Surrogate-model predictions

Os (0001)–LaGaO3 (100) (orthorhombic perovskite structure) interface by ML-r2SCAN+rVV10 (remark: this method failed a lab check: a work of adhesion's change between two substrates) -> separation work 1.6 J m-2
tetragonal PtS (101) with an orthorhombic NiGe (001) overlayer by ML-r2SCAN+rVV10 (remark: this method failed a lab check: work of separation) -> ideal work of separation (W_sep) 1.84 J m-2